Estimated by a model fitted to DFT

crystal & symmetry & case & functional & remark & result \\
\hline
WSe2 & P63/mmc & Si migration by the interstitial mechanism, bulk 2H, charge 0 & ML-predicted r2SCAN & - & migration barrier 0.95 eV \\
AlN & - & (Se$_\text{N}$–S$_\text{N}$) defect complex & ML-predicted HSE06 & - & binding energy (positive if they attract) (S_N(+1) + Se_N(+1) → S_N–Se_N(+2)) -0.5 eV \\
monoclinic ZrO$_{2}$ & - & (Ta$_\text{Zr}$–In$_\text{Zr}$) defect complex & ML-HSE06 & - & binding energy (positive if they attract) (Fermi level at mid-gap) 0.28 eV \\
monoclinic HfO2 & P21/c & Se on O's site next to interstitial Be & ML-estimated HSE06 & - & binding energy (positive if they attract) (between neutral defects) 0.47 eV \\
corundum (Al$_{2}$O$_{3}$) & - & (Si$_\text{Al}$–Na$_\text{Al}$) defect complex & surrogate HSE06 & shallow levels aren't counted & transition level above valence band (0/-1) 1.17 eV \\
Ge & - & (Co$_\text{i}$–V$_\text{Ge}$) defect complex & ML-predicted HSE06 & - & binding energy (positive if they attract) (between neutral defects) 1.84 eV \\
ordered Hf$_{0.5}$Zr$_{0.5}$O$_{2}$ & Pc & (Zn$_\text{Zr}$–Te$_\text{O}$) defect complex, ordered alloy & ML-estimated HSE06 & shallow levels aren't counted & transition level above valence band (0/-2) 2.53 eV \\
h-BN & - & (Y$_\text{B}$–N$_\text{B}$) defect complex & ML-HSE06 & - & binding energy (positive if they attract) (N_B(+1) + Y_B(+1) → N_B–Y_B(+2)) 1.26 eV \\
Si3N4 & P63/m & Sb migration by the interstitial mechanism, β-phase, charge -1 & estimated HSE06 & - & migration barrier 0.34 eV \\
3C-SiC & F$\bar{4}$3m & (Ti$_\text{Si}$–Sn$_\text{C}$) defect complex & surrogate HSE06 & - & binding energy (positive if they attract) (Fermi level at the valence band's top) 0.75 eV \\
zinc-blende ZnS & F$\bar{4}$3m & pair made of a vanadium interstitial and substitutional Si on the Zn site & ML-predicted HSE06 & shallow levels aren't counted & transition level below conduction band (+4/+3) 2.73 eV \\
TiN & - & diffusion of Ti-site Cl via Ti vacancies & estimated r2SCAN & - & migration barrier 3.77 eV \\